{"formula": "Mg₂OsCu₃", "sg": "R3̄m, #166", "case": "(101̄4) face", "xc": "ML-r2SCAN", "surface energy γ [J m⁻²]": 1.6}
{"formula": "Bi", "sg": "Fm3̄m, #225", "case": "dilute Sr solute", "xc": "ML-r2SCAN", "solution enthalpy referenced to the pure solute element [eV]": -1.7}
{"formula": "W", "sg": "Im-3m", "case": "dilute Au solute", "xc": "ML-r2SCAN", "solution enthalpy referenced to the pure solute element [eV]": 2.0}
{"formula": "Sr₂MgNbO₆", "sg": "I4/m, #87", "case": "(100) face", "xc": "ML-r2SCAN", "WF [eV]": 6.1}
{"formula": "interface of InP with AlAs, pseudomorphic on In₀.₆₂₅Al₀.₃₇₅As(001)", "xc": "ML-HSE06 with spin–orbit coupling", "remark": "this method failed a lab check", "valence band offset ΔE_v (positive if lower in the second layer) [eV]": -0.1}
{"formula": "Sn3B4PbS10", "sg": "C2/m", "xc": "ML-HSE06", "estimated bandgap [eV]": 2.3}
{"formula": "MnOBr₂", "sg": "P4̄, #81", "xc": "ML-HSE06", "estimated bandgap [eV]": 0.5}
{"formula": "YMg₃Ru", "sg": "P2₁/m, #11", "case": "(001) face", "xc": "ML-RPBE", "RPBE E_ad(OH) [eV]": -1.6}